Estimates, from a fitted model

Columns: ML-estimated energy of formation [eV/atom]; ML-estimated atomic volume Ω [Å³/atom]; ML-estimated Debye characteristic temperature [kelvins]; ML-estimated total thermal conductivity [W/(m K)]; ML-estimated shear modulus [GPa]
Cs<sub>2</sub>CuF<sub>4</sub> = -2.57, 20.0, 192, 1.1, 12
IFe<sub>3</sub>O<sub>4</sub> = -1.42, 14.98, 310, 6.1, 31
LaInCu<sub>4</sub> = -0.26, 16.77, 276, 1.9, 40
BaSe<sub>6</sub>S<sub>13</sub> (R-3, #148) = -0.23, 27.0, 171, 1.1, 7.5
BiS<sub>0.18</sub>Se<sub>0.82</sub>I = -0.36, 31.6, 128, 0.57, 12
AuN2Na3 = -0.18, 17.36, 263, 3.3, 20
O<sub>0.91</sub>Sb<sub>0.09</sub> = -0.10, 15.63, 239, 2.3, 11
V<sub>1.1</sub>Te<sub>0.6</sub>Se<sub>1.4</sub> = -0.70, 21.0, 201, 1.6, 20